crystal  symmetry  case  method  result
monoclinic O<sub>20</sub>Rb<sub>3</sub>TaTh<sub>6</sub>Zn<sub>4</sub>  C2/m, No. 12  -  ML-r2SCAN  strongest infrared line 248 cm-1
monoclinic N<sub>3</sub>Nb<sub>4</sub>  C2/m, No. 12  -  ML-r2SCAN  magnetic moment 0.00 μB/atom
tetragonal MnSb<sub>5</sub>Se<sub>4</sub>  I4/mmm, No. 139  -  ML-r2SCAN+rVV10  Young's modulus 65 GPa
cubic GaPdSbSc  F-43m, No. 216  -  ML-r2SCAN  interband ε2 (0.75 eV) 32
orthorhombic BiCr<sub>4</sub>Fe<sub>2</sub>NO<sub>18</sub>  Cmm2, No. 35  -  ML-r2SCAN+U  distance to the next valence band of its spin 0.02 eV
Er2MoAl  P4/mmm  -  ML-r2SCAN  interband ε2 (1.25 eV) 24
BaCa4Te5  C2/m  at 300 K  ML-r2SCAN+rVV10  frequency below which heat is carried (90%) 91 cm-1
hexagonal Al<sub>19</sub>Co<sub>6</sub>Pd<sub>3</sub>Ti<sub>17</sub>  P6<sub>3</sub>, No. 173  -  ML-r2SCAN  Poisson ratio 0.25
K5Rb5Re2O12  C2/m  -  ML-r2SCAN + spin-orbit coupling  r2SCAN gap with the coupling 2.6 eV
monoclinic Au<sub>3</sub>IrSi<sub>2</sub>Zr<sub>3</sub>  C2/m, No. 12  -  ML-r2SCAN  volume 18 Å³/atom
hexagonal Ge<sub>2</sub>In<sub>9</sub>Mn  P6/mmm, No. 191  -  ML-r2SCAN  mean interband ε2 from 800 to 2500 nm 82
monoclinic PdRh<sub>3</sub>V<sub>4</sub>  Cm, No. 8  -  ML-r2SCAN  elastic constant (C33) 349 GPa